Surrogate-model predictions

1. Ba2MgWO6(100)/NdSF(001): estimated r2SCAN+rVV10 ideal work of separation 1.16 J/m^2
2. NiSi2(110)/cubic GaN(110): estimated r2SCAN+rVV10 (remark: this method failed a lab check: work of separation) ideal work of separation 2.05 J/m^2
3. CaZn2As2(10-11)/MgCN2(01-12): estimated r2SCAN+rVV10 ideal work of separation 0.43 J/m^2
4. P-3m1 Ti2O(0001) on 4H SiC(10-10): estimated r2SCAN+rVV10 (remark: this method failed a lab check: work of separation) ideal work of separation 4.81 J/m^2
5. FeAl3Si2(100)/SrS(100): estimated r2SCAN+rVV10 (remark: this method failed a lab check: work of separation) ideal work of separation 0.64 J/m^2
6. Mg(10-10)/NbP(101): estimated r2SCAN+rVV10 ideal work of separation 2.18 J/m^2
7. TaSi2(10-10)/NiTe2(0001): estimated r2SCAN+rVV10 ideal work of separation 1.72 J/m^2
8. Fm-3m HfO2(110) on Fm-3m GeTe(110): estimated r2SCAN+rVV10 ideal work of separation 0.8 J/m^2
9. NdCd(111)/tetragonal MoO2(101): estimated r2SCAN+rVV10 ideal work of separation 3.26 J/m^2
10. Mo5Si3(100)/YZn(110): estimated r2SCAN+rVV10 ideal work of separation 3.21 J/m^2
11. film of Os(0001) on TiO2(001) (anatase structure): estimated r2SCAN+rVV10 (remark: this method failed a lab check: a work of adhesion's change between two substrates) ideal work of separation 1.55 J/m^2
12. MoP(10-10)/TaSe3(10-1): estimated r2SCAN+rVV10 ideal work of separation 0.32 J/m^2
13. AlInAs2(112) [zincblende (110)]/KF(100): estimated r2SCAN+rVV10 ideal work of separation 0.28 J/m^2
14. InP(110)/Li2Te(110): estimated r2SCAN+rVV10 ideal work of separation 0.46 J/m^2
15. TlF3(010)/Ca2SnO4(010): estimated r2SCAN+rVV10 ideal work of separation 1.56 J/m^2
16. Im-3m Mo(110) on P-43m Cu3NbS4(110): estimated r2SCAN+rVV10 (remark: this method failed a lab check: work of separation) ideal work of separation 2.09 J/m^2